Right, the ML-estimated rigidity modulus of Sm5Ru2 is 22.7 GPa.

Does anyone have the ML-estimated modulus of rigidity of I2O7 handy?
It's 20.0 GPa.